Predictions of a model fitted to DFT (not simulated directly)

ML-HSE06 run on LiHgOCl in Pmma finished: estimated smallest valence-to-conduction band separation at the same k-point = 3.17 eV
ML-r2SCAN+rVV10 run on Sr₂Nb₄Ru₃S₆O₈ in P1 finished: estimated smallest valence-to-conduction band separation at the same k-point = 0.64 eV
ML-r2SCAN+U+rVV10 run on Ge₅Si₂O₁₂ in P1̄ finished: estimated smallest valence-to-conduction band separation at the same k-point = 4.14 eV
ML-HSE06 run on Er₃Ta₂NbO₁₂ in Pca2₁ (remark: 4f levels left out) finished: estimated smallest valence-to-conduction band separation at the same k-point = 4.98 eV